Task: estimate the ML-r2SCAN+rVV10 result for Fr2Ag6Pb3SeCl18 (space group P-421c).
Answer: effective mass of holes 1.3 m_e

Q: What does ML-r2SCAN with HSE06's shift give for a-Zr$_{0.59}$Hf$_{0.41}$O$_{2}$ (remark: a learned potential made the glass; this method failed a lab check)?
A: The predicted Tauc band gap is 5.1 eV.